monolayer HfSe2 on a Ni (111) electrode | ML-r2SCAN+rVV10 with HSE06 band edges (remark: this method failed a lab check) | electron barrier height: 0.23 eV
a-C35H14Si51 (ρ = 2.130 g/cm³) | ML-r2SCAN+rVV10 (remark: a learned potential made the glass) | Young's modulus: 122 GPa
a-Te42As23Ge12Se12Sb11 | ML-r2SCAN+D3 (remark: a learned potential made the glass) | estimated band gap excluding tail states: 1.12 eV
orthorhombic zinc zirconium nitride Zn4ZrN4 [Pnnm] | ML-DFT (r2SCAN) | estimated energy band gap: 1.20 eV
monoclinic CsKGeSe3 [C2/m], K vacancy defect, in the growth environment that most promotes this defect | ML-r2SCAN+rVV10 with HSE06 band edges (remark: further charges may be stable) | defect formation energy at mid-gap: 0.61 eV
Ta (110)/YB2 (10−11) | ML-r2SCAN+rVV10 (remark: this method failed a lab check) | work of separation: 3.56 J/m^2
a-Si0.9Ca0.1O1.27N0.42 | ML-r2SCAN+rVV10 (remark: a learned potential made the glass) | formation energy: -2.46 eV per atom
In0.1875Al0.25Ga0.5625As/Al0.375Ga0.625As interface, pseudomorphic on InP(001) | ML-HSE06 + SOC (remark: this method failed a lab check) | valence band offset ΔE_v (positive if lower in the second layer): 0.00 eV